Estimates, from a fitted model

For each compound: ML-estimated E_g [eV]; ML-estimated enthalpy of formation from the elements [eV per atom]; ML-estimated bulk modulus B [GPa]; ML-estimated highest zone-center phonon frequency [cm^-1]
Rb2RuBr6: 1.49 -1.19 14.0 238
KPt2P3O12: 2.36 -1.84 59 1119
RbTl(PO3)2: 4.95 -2.25 26.7 1177
NaNdW2O8: 4.28 -2.67 101 921
MnPO4 (P21/c): 2.34 -2.35 76 1126
LaBi2BrO4: 2.22 -2.10 69 508
Mg2S4Si: 4.27 -1.37 60 558
BaY1.98Gd0.02NiO5: 2.30 -3.10 132 765
B1.94Zn0.06O3: 5.48 -2.64 59 1592
Hf2N2O: 2.90 -2.47 213 753
Li2BaGe3S8: 3.17 -1.01 29.8 484
Ti2MnSe6 (P-3m1): 0.27 -1.02 40.3 295
Ca0.92Sr0.08TcO3 (Pnma): 1.26 -2.46 167 751
NaGaSn2S6: 2.59 -0.79 28.1 404
Rb4Sn(PbI4)3: 1.53 -1.01 13.2 124
GaSb0.88As0.12: 0.64 -0.23 59 243
CsSmHgS3: 3.04 -1.49 33.3 322
Ca2GdInTe5: 1.37 -1.36 33.8 213
Ho4InSbS9: 1.99 -1.69 67 369
Sr2Os2O7: 0.22 -2.01 150 736
monoclinic FeBiSbO5 (No. 14): 1.74 -1.52 111 751
Ba2CsCu3O6: 1.22 -1.67 58 627
Tb1.6Lu0.4MgIrO6: 0.79 -2.83 169 700
Cs3Mo0.08Nb1.92AsSe11: 1.34 -0.81 17.1 349